Surrogate-model predictions

Formula; Method; Remark; Ideal work of separation [J m-2]
tetragonal Ta2Ni (110)/monoclinic As2Se3 (010) interface; ML-r²SCAN+rVV10; this method failed a lab check: work of separation; 3.2
cubic PtP2 (100)/orthorhombic AgCuS (010) interface; ML-r²SCAN+rVV10; -; 1.6
cubic Ca (110)/orthorhombic YGe3 (021) interface; ML-r²SCAN+rVV10; -; 2
hexagonal Ru (0001)/orthorhombic Na2PtO2 (011) interface; ML-r²SCAN+rVV10; this method failed a lab check: work of separation; 0.9
trigonal SrMg2Sb2 (0001)/cubic GeTe (111) interface; ML-r²SCAN+rVV10; -; 0.5
AlB2-type YSi2 (10-10)/trigonal Li2CeP2 (10-11) interface; ML-r²SCAN+rVV10; this method failed a lab check: work of separation; 1
hexagonal NiSb (10-10)/tetragonal Ti3Ge (101) interface; ML-r²SCAN+rVV10; -; 2.6
trigonal La2O3 (0001)/cubic K2PtCl6 (111) interface; ML-r²SCAN+rVV10; -; 0.8